Machine-learning estimates, not calculations

ordered Hf₀.₅Zr₀.₅O₂ (space group #7), Al-Ta pair (Al_{Hf}–Ta_{Zr}), an ordered alloy / surrogate HSE06 hybrid DFT / binding energy E_b (> 0 is attractive) for E_F at midgap: 0.36 eV